compound	method	remark	ideal work of separation (W_sep) [J m-2]
Y(0001)/SnO2(101) (rutile type) interface	ML-r2SCAN+rVV10	this method failed a lab check	4.97
Ni(001) on Mo2C(110) (ζ-Fe2N structure)	ML-r2SCAN+rVV10	this method failed a lab check	4.41
Nb(110)/WO2(100) (tugarinovite type) interface	ML-r2SCAN+rVV10	this method failed a lab check	2.91
TiN(001) on Ca-ended CaTiO3(010) (orthorhombic perovskite structure)	ML-r2SCAN+rVV10	this method failed a lab check	1.04